Surrogate-model predictions

Compound	Method	Remark	Result
Na (111) [Im$\bar{3}$m] on AlAsO$_4$ (0001) [P3$_1$21]	ML-r²SCAN+rVV10	this method failed a lab check: work of separation	work per unit area to separate the interface into two free surfaces 1.92 J/m^2
RuAl (110) in contact with WB (110) (α-MoB type)	ML-r²SCAN+rVV10	this method has passed no lab check, and failed one on pairs that react	reversible work per unit area to separate the interface into two free surfaces 4.05 J/m^2
GeO$_2$ (100) [P4$_2$/mnm] on Hf$_2$N$_2$S (01$\bar{1}$1) [P$\bar{3}$m1]	ML-r²SCAN+rVV10	-	work per unit area to separate the interface into two free surfaces 0.82 J/m^2
Cu3Au(111) on TiO2-ended SrTiO3(001) (cubic perovskite structure)	ML-r²SCAN+rVV10	this method failed a lab check: a work of adhesion's change between two substrates	reversible work per unit area to separate the interface into two free surfaces 1.11 J/m^2
Fd-3m HfW2(100) on Pnma Cd2GeAs4(001)	ML-r²SCAN+rVV10	this method failed a lab check: work of separation	work per unit area to separate the interface into two free surfaces 3.07 J/m^2
Fm-3m Ag(111) on P6/mmm HfB2(0001)	ML-r²SCAN+rVV10	-	work per unit area to separate the interface into two free surfaces 3.52 J/m^2
PrHg (111) [Pm$\bar{3}$m] on ThOS (001) [P4/nmm]	ML-r²SCAN+rVV10	this method failed a lab check: work of separation	work per unit area to separate the interface into two free surfaces 1.12 J/m^2
ZrSiSe (001) [P4/nmm] on Re (0001) [P6$_3$/mmc]	ML-r²SCAN+rVV10	-	work per unit area to separate the interface into two free surfaces 1.63 J/m^2
ThRh$_3$ (110) [Pm$\bar{3}$m] on BaAg$_2$ (011) [Imma]	ML-r²SCAN+rVV10	-	work per unit area to separate the interface into two free surfaces 2.41 J/m^2
MoP$_2$ (010) [Cmc2$_1$] on Ru$_2$B$_3$ (10$\bar{1}$2) [P6$_3$/mmc]	ML-r²SCAN+rVV10	-	work per unit area to separate the interface into two free surfaces 2.5 J/m^2
Cr$_3$Si (111) [Pm$\bar{3}$n] on YbIn (111) [Pm$\bar{3}$m]	ML-r²SCAN+rVV10	-	work per unit area to separate the interface into two free surfaces 2.94 J/m^2
Tl(0001) on Sn-ended Ti2SnC(0001) (211 MAX structure)	ML-r²SCAN+rVV10	this method has passed no lab check, and failed one on pairs that react	reversible work per unit area to separate the interface into two free surfaces 1.18 J/m^2
SrS (100) [Fm$\bar{3}$m] on ZnSb$_2$O$_6$ (100) [P4$_2$/mnm]	ML-r²SCAN+rVV10	-	work per unit area to separate the interface into two free surfaces 0.72 J/m^2
Pm-3n W(110) on R-3m RbHoS2(0001)	ML-r²SCAN+rVV10	this method failed a lab check: work of separation	work per unit area to separate the interface into two free surfaces 0.43 J/m^2
NiAl (110) [Pm$\bar{3}$m] on SrCl$_2$ (110) [Fm$\bar{3}$m]	ML-r²SCAN+rVV10	this method failed a lab check: work of separation	work per unit area to separate the interface into two free surfaces 0.38 J/m^2
Pd$_4$S (100) [P$\bar{4}$2$_1$c] on InN (10$\bar{1}$0) [P6$_3$mc]	ML-r²SCAN+rVV10	this method failed a lab check: work of separation	work per unit area to separate the interface into two free surfaces 2.38 J/m^2